Estimates from a network trained on simulations for known or invented materials.

[ML-r²SCAN+rVV10] film of Pt(001) on Ta-terminated Ta2B(001) (remark: this method failed a lab check): ideal work of separation = 6.3 J m⁻²
[ML-r²SCAN+rVV10] film of Cr(110) on Mo-terminated Mo2B(001) (remark: this method failed a lab check): ideal work of separation = 4.9 J m⁻²
[ML-r²SCAN+rVV10] film of Ag(001) on MoSi-terminated Mo3Si(001) (remark: this method failed a lab check): ideal work of separation = 2.5 J m⁻²
[ML-r²SCAN+rVV10] film of Ni(111) on MoSi2(110) (remark: this method failed a lab check): ideal work of separation = 4.5 J m⁻²
[ML-r²SCAN+rVV10] film of Ni(111) on Ti-terminated Ti2SnC(0001) (remark: this method failed a lab check): ideal work of separation = 5.3 J m⁻²
[ML-r²SCAN+rVV10] film of CuZn(110) on HfN(110) (remark: this method failed a lab check): ideal work of separation = 2.9 J m⁻²
[ML-r²SCAN+rVV10] film of Pt(111) on W-terminated W2B(001) (remark: this method failed a lab check): ideal work of separation = 5.9 J m⁻²
[ML-r²SCAN+rVV10] film of Mo(110) on corundum-structured In2O3(11−20) (remark: this method failed a lab check): ideal work of separation = 3.2 J m⁻²